Estimated by a model fitted to DFT

## wurtzite aluminum nitride, Na–Ta defect pair (Na_Al–Ta_Al)
surrogate hybrid DFT (HSE06) results
remark: shallow levels aren't counted
(2+/+) level relative to the valence band maximum: 0.35 eV

## fluorite-type cobalt disilicide (space group Fm-3m, no. 225), vacancy-mediated As diffusion on the Si sublattice
ML-DFT (r2SCAN) results
migration barrier: 1.99 eV

## baddeleyite-type hafnium dioxide, P–Y defect pair (P_Hf–Y_Hf)
ML-predicted hybrid DFT (HSE06) results
binding energy Eb (P_Hf^+ + Y_Hf^0 ⇌ (P_Hf–Y_Hf)^+, positive = bound): 0.72 eV

## tetragonal zirconium oxide (space group P42/nmc, no. 137), vacancy-mediated Si diffusion on the O sublattice, net charge 0
ML-DFT (r2SCAN) results
migration barrier: 2.35 eV

## alpha-calcium fluoride, Cd–Cr defect pair (Cd_Ca–Cr_i)
ML-predicted hybrid DFT (HSE06) results
binding energy Eb (Cd_Ca^- + Cr_i^0 ⇌ (Cd_Ca–Cr_i)^-, positive = bound): 1.03 eV

## zincite (zinc(II) oxide), Sr–Na defect pair (Sr_Zn–Na_i)
ML-estimated hybrid DFT (HSE06) results
binding energy Eb (Sr_Zn^0 + Na_i^+ ⇌ (Sr_Zn–Na_i)^+, positive = bound): 0.09 eV

## zinc-blende gallium(III) phosphide (space group F-43m, no. 216), Cu–P defect pair (Cu_Ga–P_Ga)
ML-hybrid DFT (HSE06) results
binding energy Eb (Cu_Ga^2- + P_Ga^+ ⇌ (Cu_Ga–P_Ga)^-, positive = bound): 0.85 eV

## zinc-blende cadmium telluride, As–Zr defect pair (As_Te–Zr_Cd)
ML-estimated hybrid DFT (HSE06) results
binding energy Eb (As_Te^- + Zr_Cd^2+ ⇌ (As_Te–Zr_Cd)^+, positive = bound): 0.89 eV

## 4H-silicon carbide (space group P63mc, no. 186), W–Li defect pair (W_C–Li_i)
estimated hybrid DFT (HSE06) results
binding energy Eb (W_C^0 + Li_i^+ + e⁻ ⇌ (W_C–Li_i)^0, positive = bound): 1.14 eV

## diamond cubic silicon (space group Fd-3m, no. 227), Cr–Si defect pair (Cr_i–Si_i)
ML-hybrid DFT (HSE06) results
remark: shallow levels aren't counted
(+/0) level relative to the valence band maximum: 0.42 eV

## ordered crystalline IGZO (space group P2/m, no. 10), Ta_i diffusion, singly positive
ML-predicted DFT (r2SCAN) results
migration barrier: 0.94 eV

## monoclinic gallia, Sn–Sr defect pair (Sn_Ga–Sr_Ga)
ML-predicted hybrid DFT (HSE06) results
remark: shallow levels aren't counted
(+/0) level relative to the valence band maximum: 0.62 eV